Approximate values from a learned model for possibly hypothetical materials (not simulated directly)

According to ML-r2SCAN, LaPdCu4 (space group Cmcm) has a visible light transmittance of a 10 nm film of 29.5 %.

According to ML-r2SCAN, Mg4Co4Ni2SbAs3 (space group P4/mmm) has an interband imaginary permittivity ε″ at 2 eV of 12.9.

According to ML-r2SCAN+rVV10, a film of RhTe (10-10) (P63/mmc) on RuO2 (110) (P42/mnm), coincidence cell 2 has a Φ(RhTe) − Φ(RuO2) of -0.76 eV.

According to ML-r2SCAN, La6Sc9In20Ni2Ag2 (space group P-6m2) has a reflectance (λ = 633 nm) of 56.7 %.

At the ML-r2SCAN+U level, NdCrO3 (space group Pm-3m) shows an elastic modulus c44 of 113.6 GPa.

At the ML-DD-RSH-CAM level, a substitutional silicon impurity at the aluminum site in GaAlAs2 (space group R3m) (remark: further charges may be stable) shows an E_CBM - E(+/0) of 0.02 eV.

According to ML-r2SCAN+U and HSE06, ZnTlAlO4 (space group P21) has a highest thickness coupling coefficient k_t² of 3.20 %.

According to ML-r2SCAN+rVV10 with HSE06 band edges, a substitutional promethium impurity at the zinc site in MgZn3Te4 (space group P-43m) (at the defect's most favorable μ limit) (remark: further charges may be stable) has a ΔEf(q = +1) with the Fermi energy at the VBM of 0.41 eV.